## LuZnPO [C2221]
ML-r²SCAN results
average LTC at 300 K excluding isotope scattering, from r2SCAN Boltzmann transport calculations: 4.9 W/mK

## orthorhombic Ba2Cu2O5 [Pna2_1, No. 33], temperature: 300
ML-r²SCAN results
average LTC at 300 K excluding isotope scattering, from r2SCAN Boltzmann transport calculations: 2.26 W/mK